Estimates for ideal, clean interfaces

[ML-estimated r2SCAN+rVV10] P42/mnm SnO2(100) deposited on Pnma BaBr2(100): work of separation per unit area = 0.9 J/m²
[ML-estimated r2SCAN+rVV10] Cmcm YSi(001) on R-3m LiCoO2(0001) (remark: this method failed a lab check: work of separation): work of separation per unit area = 1.06 J/m²
[ML-estimated r2SCAN+rVV10] R-3m SrSn2As2(0001) deposited on Fm-3m Co(111): work of separation per unit area = 1.5 J/m²
[ML-estimated r2SCAN+rVV10] P6222 NbSi2(10-10) deposited on Pm-3m CsAu(110) (remark: this method failed a lab check: work of separation): work of separation per unit area = 1.18 J/m²